## ZrO2 with a LuTa overlayer
ML-r²SCAN results
remark: a learned potential made the glass
unrelaxed W_sep: 4.28 J/m^2

## In0.6875Al0.3125P/Al0.5Ga0.5As on GaAs(001)
ML-HSE06+SOC results
remark: this method failed a lab check
conduction band step from In0.6875Al0.3125P to Al0.5Ga0.5As: 0.11 eV

## Ca4Bi2Sb (I-42d)
ML-r²SCAN+rVV10 results
Drude plasma frequency: 1.94 eV

## TlInSnGe2S5 (P1)
ML-r²SCAN results
CBM effective mass: 0.60 mₑ